Surrogate-model predictions

Fm-3m ScS(100) on Pbcn Rh2O3(010)
functional: ML-predicted r2SCAN+rVV10
remark: this method failed a lab check: work of separation
work of separation: 3.4 J/m²

Cu (001)–La-ended X1 oxyorthosilicate-type La2SiO5 (010) interface
functional: ML-predicted r2SCAN+rVV10
remark: this method failed a lab check: a work of adhesion's change between two substrates
work of separation: 1 J/m²

Pbcn Mo2C(010) on C2/m TiO(001)
functional: ML-predicted r2SCAN+rVV10
work of separation: 3.4 J/m²

P63/mmc Re(0001) on Pnma NiSi(001)
functional: ML-predicted r2SCAN+rVV10
work of separation: 4.2 J/m²

MoTe2 (001) [P2_1/m] covered by V2B3 (010) [Cmcm]
functional: ML-predicted r2SCAN+rVV10
work of separation: 2 J/m²

Ta2B (001) [I4/mcm] covered by Ru (10-10) [P6_3/mmc]
functional: ML-predicted r2SCAN+rVV10
work of separation: 6 J/m²

GdTaO4 (11-1) [P2/c] covered by TiSi (001) [Pnma]
functional: ML-predicted r2SCAN+rVV10
remark: this method failed a lab check: work of separation
work of separation: 1.4 J/m²

P63/mmc Ti2GaC(0001) on F-43m SiC(110)
functional: ML-predicted r2SCAN+rVV10
remark: this method failed a lab check: work of separation
work of separation: 4.5 J/m²

Ba2PCl (0001) [R-3m] covered by BaI2 (001) [Pnma]
functional: ML-predicted r2SCAN+rVV10
work of separation: 0.4 J/m²

ScAlN2 (100) [Pmc2_1] [wurtzite (11-20)] covered by SrMg (111) [Pm-3m]
functional: ML-predicted r2SCAN+rVV10
remark: this method failed a lab check: work of separation
work of separation: 1.7 J/m²

AlAs (110) [F-43m] covered by Pr2O3 (110) [Ia-3]
functional: ML-predicted r2SCAN+rVV10
work of separation: 1.8 J/m²

Ag2ZnSnS4 (001) [I-42m] covered by PtIn2 (111) [Fm-3m]
functional: ML-predicted r2SCAN+rVV10
remark: this method failed a lab check: work of separation
work of separation: 0.9 J/m²

Bi2OS2 (001) [P4/nmm] covered by Pt (111) [Fm-3m]
functional: ML-predicted r2SCAN+rVV10
remark: this method failed a lab check: work of separation
work of separation: 1.4 J/m²

NdCd (100) [Pm-3m] covered by TiAlN2 (001) [P4/mmm] [rock salt (100)]
functional: ML-predicted r2SCAN+rVV10
work of separation: 1.7 J/m²

Cmce Bi2TeO6(110) on Pnma LaAsTe(100)
functional: ML-predicted r2SCAN+rVV10
work of separation: 1.8 J/m²

Ti(0001) on ZrSi(210) (FeB structure)
functional: ML-predicted r2SCAN+rVV10
remark: this method has passed no lab check, and failed one on pairs that react
work of separation: 3.8 J/m²